Surrogate-model predictions for possibly hypothetical materials (not simulated directly).

| Crystal | Space group | System | Method | Remark | Result |
|---|---|---|---|---|---|
| NaLuF₄ (sodium lutetium fluoride) | I4₁/a, tetragonal | - | ML-r2SCAN | - | formation energy -3.9 eV/atom |
| Sc3Cu on amorphous ZrO2 with 7 O/nm² between them | - | - | ML-r2SCAN | a learned potential made the glass | unrelaxed work of separation 4.1 J/m² |
| interface of In₀.₄₃₇₅Al₀.₅₆₂₅As₀.₈₇₅P₀.₁₂₅ with Ga₀.₆₈₇₅In₀.₃₁₂₅P (substrate: AlP(001)) | - | - | ML-HSE06 + SOC | this method failed a lab check | electron barrier from the first layer into the second 0.3 eV |
| S₇Si₁₀Te₈₃ glass | - | - | ML-r2SCAN+rVV10 | a learned potential made the glass | Young's modulus 18 GPa |
| Ca₅Nb₄O₁₅ | P-3c1, trigonal | (0001) face, from the bulk band edges | ML-HSE06 | - | ionization potential 6.6 eV |
| Mo₃B₂(100)/Ca₃VN₃(001) stack, coincidence cell 2 | - | - | ML-r2SCAN+rVV10 with HSE06 band edges | this method failed a lab check | electron barrier 0.7 eV |
| FrGdS₂ | R-3m, rhombohedral | (10-11) face, from the bulk band edges | ML-HSE06 | - | ionization potential 4.7 eV |
| Th₅Al₃ | I4/mcm, tetragonal | - | ML-r2SCAN | - | bulk modulus 67 GPa |
| ordered Hf₀.₂₅Ti₀.₇₅O₂ | P1, triclinic | H in an interstitial position | an ML model of the study of a defect (r2SCAN, against HSE06's band edges, with one trapped carrier's self-interaction removed) | further charges may be stable | defect's formation energy in mid-gap, under the growth that favours it 0.0 eV |
| TlAgTe | Pnma, orthorhombic | Fe incorporated on the Ag sublattice, at the defect's most favorable μ limit | ML-r2SCAN+rVV10 with HSE06 band edges | further charges may be stable | formation energy with Fermi level in mid gap 0.8 eV |
| Ba₃Ti gate electrode on a-HfSiO₄ | - | - | ML-r2SCAN | a learned potential made the glass; this method failed a lab check | effective work function 3.6 eV |
| BaCdO₂ | C2/m, monoclinic | Al incorporated on the Ba sublattice | ML-DD-RSH-CAM | further charges may be stable | transition level above valence band (0/-1) 4.0 eV |
| Sr₅(SbO₄)₃(O₂) | P6₃/m, hexagonal | - | ML-HSE06 | - | predicted band gap 0.5 eV |
| Mo(100)/LaNbO₄(110) stack | - | - | ML-r2SCAN+rVV10 with HSE06 band edges | this method failed a lab check | electron barrier 1.1 eV |
| Cd(0001) on ZrO2(−111) (baddeleyite structure) | - | - | ML-r2SCAN+rVV10 | this method failed a lab check | work of separation 0.5 J/m² |
| interface of Ge₀.₆₈₇₅Si₀.₃₁₂₅ with Ge₀.₉₀₆₂₅Si₀.₀₉₃₇₅ (substrate: Ge(110)) | - | - | ML-HSE06 + SOC | this method failed a lab check | hole barrier from the first layer into the second -0.1 eV |
| Os(0001)/fluorite-type ThO₂(110) interface | - | - | ML-r2SCAN+rVV10 | this method failed a lab check | work of separation 1.1 J/m² |
| interface of Na₀.₅K₀.₅TaO₃ with BiSc₀.₇₅Al₀.₂₅O₃ (substrate: YLuO₃(001)) | - | - | an ML model of a dielectric-dependent hybrid + SOC | this method failed a lab check | electron barrier from the first layer into the second 0.3 eV |
| Rh(001)/lithium niobate-type LiNbO₃(11−20) interface | - | - | ML-r2SCAN+rVV10 with HSE06 band edges | - | electron barrier 1.4 eV |
| Pd₂Ga on a 4H-SiC(0001) substrate | - | - | ML-r2SCAN with HSE06 band edges | this method failed a lab check | electron barrier 1.5 eV |
| Ta₀.₈₈Nb₀.₁₂O₂.₅ glass | - | - | ML-r2SCAN+rVV10 | a learned potential made the glass | Young's modulus 89 GPa |
| MgHfSe3 | Fddd | - | ML-r2SCAN and r2SCAN+rVV10 | - | static dielectric constant 22 |
| LaSnSbO₆ | P312, trigonal | (0001) face, from the bulk band edges | ML-HSE06 | - | ionization potential 6.0 eV |
| As₈Ge₄₂Se₄₅Si₅ glass | - | - | ML-r2SCAN+D3 | a learned potential made the glass | formation energy -0.1 eV/atom |
| Ca₁₄Co₇Ge₉N₆ | Immm, orthorhombic | - | ML-r2SCAN | - | mean linear thermal expansion at 300 K 12 ppm/K |
| YAgGe | F-43m, cubic | single Ag ↔ Y site swap, charge: 0 | ML-r2SCAN | - | energy to exchange two nearby atoms 2.7 eV |
| Ce₃Mn₄Si₄ | Immm, orthorhombic | (110) face | ML-RPBE | - | adsorption energy of H by RPBE -0.7 eV |
| CoSO₄ (cobalt sulfate) | I-4, tetragonal | - | ML-r2SCAN+U and HSE06 | - | electronic permittivity 2.4 |
| Gd₄BiN₃ | Pmmm, orthorhombic | (010) face | ML-r2SCAN | - | surface energy 0.9 J/m2 |
| Nb₄Co | R-3m, rhombohedral | (10-14) face | ML-r2SCAN | - | surface energy 2.5 J/m2 |
| ZnGa₄As₄S | R3m, rhombohedral | C incorporated on the As sublattice | ML-r2SCAN with HSE06 band edges | further charges may be stable | transition level above valence band (0/-1) 0.0 eV |
| CaTi₄S₈ | C2/m, monoclinic | - | ML-r2SCAN | - | formation energy -1.7 eV/atom |